Estimates, from a fitted model

Each compound, then its ML-estimated thermal conductivity [W/(m K)]
Fe0.92O0.75S0.25: 3.95
triclinic Lu2Os5O13 (P-1): 7.8
Er2Yb2Lu2Ge6O21: 3.58
Ag2CoSnS4: 0.93
tetragonal SrCo1.9Ni0.1As2 (I4/mmm): 12.4
Y3Ga5S12: 2.19
Sm3Eu2LuSe9: 0.94
NaHg2Pb2Br5Cl4: 0.276
YMn0.1B5.6: 33.7
GaSe2: 2.09
PtC: 25.4
BrCl: 1.24
In8Ir2S: 2.39
AgBSO: 1.36
Sr2As2S: 1.43
Al0.6B0.4N: 25.2
Re3S4Cl: 2.32
BeFe1.977Ru0.023O4: 9.1
Pb0.93Ag0.07Se: 0.86
SnS1.83Se0.17: 2.79
CaBiSO: 6.7
CuCr1.6Sn0.4S4: 1.68
ScP5O14: 3.19
BaNa2SiS4: 1.34
AgCd2AlS4: 1.16
SrGa2SnSe6: 0.65
Y2Ho2Lu2Si6O21: 4.05
Cs0.6K0.4Cu4S3 (P4/mmm): 1.60
Yb6Er2CdHgS14: 1.33
monoclinic Nb2PdO6 (C2/m): 5.3
monoclinic PtAg2S3 (C2/m): 1.14
KNbWS6: 1.61